tetragonal NbP2W2S11 [No. 123], Va_P center, Δμ at the growth limit of lowest defect ΔHf
functional: ML-r2SCAN+rVV10 with HSE06 band edges
remark: further charges may be stable
formation energy with Fermi level in mid gap: 1.89 eV